Surrogate-model predictions

3C-SiC in F-43m, C vacancy beside Sn replacing a C atom | estimated HSE06 (remark: shallow levels aren't counted) | position of the +2/0 level above the VBM 1.56 eV
monoclinic HfO2, Fe_Hf-Na_i complex | ML-estimated HSE06 | binding energy (positive if they attract) (between neutral defects) 5.11 eV
CuAu-type InGaAs2, Ga vacancy beside Mg at a Ga site, an ordered alloy | ML-estimated HSE06 | binding energy (positive if they attract) (Mg_Ga(-1) + v_Ga(-1) + 2 h⁺ → Mg_Ga–v_Ga(0)) 0.32 eV
hexagonal GaN, Ti on Ga's site next to interstitial Ni | ML-predicted HSE06 | neutral binding energy 0.44 eV
monoclinic ZrO2, Ca_Zr-In_Zr pair | ML-estimated HSE06 | neutral-state association energy 0.82 eV
diamond cubic Si, fluorine interstitial next to a manganese interstitial | ML-HSE06 | charge-conserving binding energy for F_i(+1) + Mn_i(+1) → F_i–Mn_i(+2) 0.39 eV
bulk 2H-WS2, Al in place of one W atom next to a Re atom occupying a W site | surrogate HSE06 | binding energy evaluated at the conduction band's bottom 0.84 eV
diamond (C), nearest-neighbour configuration of B substituting for C and one F atom in an interstitial position | ML-estimated HSE06 (remark: shallow levels aren't counted) | -1/-2 charge-state transition energy above the VBM 1.68 eV